Surrogate-model predictions

Q: What does ML-HSE give for Br on O's site next to Mg on Ga's site in beta-Ga2O3 in C2/m?
A: The binding energy (positive if they attract) (Br_O(+1) + Mg_Ga(0) → Br_O–Mg_Ga(+1)) is 0.39 eV.

Task: estimate the ML-predicted HSE result for Hf on Al's site next to Sn on Al's site in wurtzite AlN in P63mc.
Answer: binding energy (positive if they attract) (Hf_Al(0) + Sn_Al(-1) → Hf_Al–Sn_Al(-1)) 1.21 eV

Q: What does ML-estimated HSE give for the (Zn$_\text{Si}$ + C$_\text{i}$) complex in zinc-blende GeSi (atomically ordered alloy)?
A: The binding energy (positive if they attract) (Zn_Si(-1) + C_i(0) → Zn_Si–C_i(-1)) is 0.97 eV.

Task: estimate the ML-HSE result for Sc on C's site next to interstitial Cl in 4H-SiC in P63mc.
Answer: binding energy (positive if they attract) (Sc_C(+2) + Cl_i(+1) → Sc_C–Cl_i(+3)) 0.45 eV

Task: estimate the estimated HSE result for Ti on Mg's site next to Zr on Mg's site in MgO in Fm-3m.
Answer: binding energy (positive if they attract) (Ti_Mg(+1) + Zr_Mg(+2) → Ti_Mg–Zr_Mg(+3)) -0.72 eV

Task: estimate the surrogate HSE result for Re on Hf's site next to interstitial O in monoclinic HfO2 in P21/c.
Answer: binding energy (positive if they attract) (Re_Hf(+1) + O_i(-2) → Re_Hf–O_i(-1)) 0.61 eV

Task: estimate the ML-estimated HSE result for the (Nb$_\text{Al}$ + Va$_\text{Al}$) complex in sapphire (aluminum(III) oxide).
Answer: binding energy (positive if they attract) (Nb_Al(+2) + v_Al(-1) → Nb_Al–v_Al(+1)) 1.85 eV

Q: What does ML-predicted HSE give for the (F$_\text{P}$ + N$_\text{P}$) complex in ZB indium monophosphide?
A: The binding energy (positive if they attract) (Fermi level at the conduction band's bottom) is 0.4 eV.

Q: What does ML-HSE give for the (Cl$_\text{i}$ + F$_\text{i}$) complex in wurtzite gallium mononitride in P6$_{3}$mc?
A: The binding energy (positive if they attract) (Cl_i(+1) + F_i(-1) → Cl_i–F_i(0)) is 1.3 eV.

Q: What does ML-predicted HSE give for the (Ga$_\text{O}$ + In$_\text{Ge}$) complex in alpha-quartz germanium(IV) oxide in P3$_{1}$21?
A: The binding energy (positive if they attract) (Ga_O(+1) + In_Ge(-1) → Ga_O–In_Ge(0)) is 1.69 eV.

Q: What does ML-HSE give for the (C$_\text{O}$ + H$_\text{i}$) complex in ceria (ceric oxide)?
A: The binding energy (positive if they attract) (between neutral defects) is 1.85 eV.

Q: What does estimated HSE give for Mg on Zn's site next to Te on O's site in InGaZnO4 in P2/m (an ordered alloy)?
A: The binding energy (positive if they attract) (Mg_Zn(0) + Te_O(+2) → Mg_Zn–Te_O(+2)) is 0.09 eV.